Estimates, from a fitted model

# ML-estimated volume per atom [Å³ per atom]; ML-estimated Debye temperature [K]
BC9N2F6: 12.94, 232
Nb3P5NiO21: 13.29, 487
H16NNiO10P: 8.34, 423
Gd3O6V: 13.87, 382
FeO4Ti: 10.76, 580
FeC4IO4: 19.19, 225
Dy2SiO5: 13.15, 427
Ga6Se7: 24.4, 216
Se11Tl4V2: 27.2, 137
CsNa2O8P2Sc: 13.56, 462
Rb0.25K0.75AlBP2HO9: 11.25, 553
AlHfMn: 16.29, 354
CsSbCl3: 34.2, 158
F2KPbS3Yb (space group Pnma, #62): 21.5, 209
Ag3Eu3Ge6Sb7: 25.7, 197
CaV0.15Pt0.85O3: 11.71, 393
Ca2.97Cu0.03Al2Si3O12H0.28: 10.32, 814
BrCl8OSb: 28.7, 131
InKSiTe4: 35.5, 141
Cu2Lu2P5: 17.10, 325
V0.95Nb0.05: 14.03, 366
Ag2CrF7Mn: 13.55, 264
GdGeY: 26.0, 268
Gd2S6Tl: 23.0, 227